Surrogate-model predictions

crystal	system	functional	binding energy when E_F lies at mid-gap [eV]
monoclinic HfO2	Be on the Hf sublattice and one Sn atom in place of a host Hf atom side by side	ML-estimated HSE06	0.24